Estimated by a model fitted to DFT

[ML-hybrid DFT (HSE06)] zirconium silicate (I41/amd), copper–vacancy defect pair (Cu_{Zr}–v_{O}): pairing energy (> 0 is attractive) for Cu_{Zr} (q = -2) + v_{O} (q = +2) → (Cu_{Zr}-v_{O}) (q = 0) = 2.56 eV
[ML-hybrid DFT (HSE06)] 3C-silicon carbide (F-43m), vacancy–manganese defect pair (v_{Si}–Mn_{i}): pairing energy (> 0 is attractive) for n-type limit, E_F = E_c = 3.69 eV
[ML-predicted hybrid DFT (HSE06)] monoclinic zirconia, aluminum–iron defect pair (Al_{Zr}–Fe_{Zr}) (remark: shallow levels aren't counted): (2-/3-) charge transition level below the CBM = 1.72 eV
[estimated hybrid DFT (HSE06)] α-quartz SiO2 (P3221), P on O's site next to Sn on Si's site (remark: shallow levels aren't counted): (+/0) charge transition level above the VBM = 2.97 eV
[ML-estimated hybrid DFT (HSE06)] wurtzite gallium nitride (P63mc), gallium–vacancy defect pair (Ga_{N}–v_{Ga}) (remark: shallow levels aren't counted): (4+/3+) charge transition level above the VBM = 0.2 eV
[ML-hybrid DFT (HSE06)] disilicon dinitride oxide (Cmc21), fluorine–iron defect pair (F_{i}–Fe_{i}): pairing energy (> 0 is attractive) for neutral defects = 3.84 eV
[ML-estimated hybrid DFT (HSE06)] HfO2 (Pca21), Y on Hf's site next to a vacancy of Hf: pairing energy (> 0 is attractive) for Y_{Hf} (q = -1) + v_{Hf} (q = -2) → (Y_{Hf}-v_{Hf}) (q = -3) = -0.05 eV
[ML-hybrid DFT (HSE06)] 2H-aluminum nitride, gallium–selenium defect pair (Ga_{N}–Se_{N}): pairing energy (> 0 is attractive) for Ga_{N} (q = +1) + Se_{N} (q = +1) → (Ga_{N}-Se_{N}) (q = +2) = 0.07 eV
[ML-predicted hybrid DFT (HSE06)] diamond-cubic germanium (Fd-3m), nitrogen–tellurium defect pair (N_{Ge}–Te_{Ge}): pairing energy (> 0 is attractive) for neutral defects = 2.14 eV
[ML-predicted DFT (r2SCAN)] TiN (Fm-3m), H migration by the vacancy mechanism, rock-salt, on N's site, paired with a vacancy of N: migration barrier = 2.48 eV
[ML-estimated hybrid DFT (HSE06)] diamond cubic silicon, boron–chlorine defect pair (B_{Si}–Cl_{Si}): pairing energy (> 0 is attractive) for B_{Si} (q = -1) + Cl_{Si} (q = +2) → (B_{Si}-Cl_{Si}) (q = +1) = 1.08 eV
[ML-hybrid DFT (HSE06)] ordered Hf0.5Zr0.5O2 (Pc), titanium–tungsten defect pair (Ti_{Hf}–W_{Hf}), chemically ordered alloy: pairing energy (> 0 is attractive) for Ti_{Hf} (q = +2) + W_{Hf} (q = +2) → (Ti_{Hf}-W_{Hf}) (q = +4) = -0.16 eV
[ML-predicted hybrid DFT (HSE06)] θ-alumina (C2/m), zirconium–hydrogen defect pair (Zr_{Al}–H_{i}) (remark: shallow levels aren't counted): (-/2-) charge transition level above the VBM = 6.51 eV
[ML-hybrid DFT (HSE06)] monoclinic gallium oxide, boron–iodine defect pair (B_{Ga}–I_{O}): pairing energy (> 0 is attractive) for Fermi level at the host's own trapped hole's level = 1.14 eV
[ML-estimated hybrid DFT (HSE06)] zinc-blende indium phosphide, carbon–copper defect pair (C_{P}–Cu_{In}) (remark: shallow levels aren't counted): (2-/3-) charge transition level above the VBM = 1.14 eV
[estimated hybrid DFT (HSE06)] zinc-blende AlAs (F-43m), In on Al's site next to Nb on Al's site (remark: shallow levels aren't counted): (2+/+) charge transition level above the VBM = 0.62 eV
[ML-estimated hybrid DFT (HSE06)] cubic diamond (carbon), platinum–beryllium defect pair (Pt_{C}–Be_{i}): pairing energy (> 0 is attractive) for Pt_{C} (q = -1) + Be_{i} (q = +1) → (Pt_{C}-Be_{i}) (q = 0) = 3.05 eV
[ML-estimated hybrid DFT (HSE06)] rutile tin dioxide (P42/mnm), lanthanum–lithium defect pair (La_{Sn}–Li_{Sn}): pairing energy (> 0 is attractive) for La_{Sn} (q = 0) + Li_{Sn} (q = 0) → (La_{Sn}-Li_{Sn}) (q = 0) = 2.24 eV
[ML-hybrid DFT (HSE06)] InGaZnO4 (P2/m), vacancy of In next to a vacancy of In, an ordered alloy: pairing energy (> 0 is attractive) for v_{In} (q = -3) + v_{In} (q = -2) → (v_{In}-v_{In}) (q = -5) = -1.22 eV
[estimated hybrid DFT (HSE06)] zinc-blende GaAs (F-43m), Zn on Ga's site next to interstitial Cl (remark: shallow levels aren't counted): (0/-) charge transition level above the VBM = 1.08 eV
[ML-hybrid DFT (HSE06)] wurtzite ZnO (P63mc), Ge on Zn's site next to interstitial vanadium (V, which isn't a vacancy) (remark: shallow levels aren't counted): (3+/2+) charge transition level above the VBM = 1.5 eV
[ML-estimated DFT (r2SCAN)] rock-salt magnesium oxide, iron–vacancy pair moving on the magnesium sublattice, q=-3: migration barrier = 1.89 eV
[ML-predicted DFT (r2SCAN)] CdTe (F-43m), Ti migration by the interstitial mechanism, zinc-blende, charge +2: migration barrier = 0.98 eV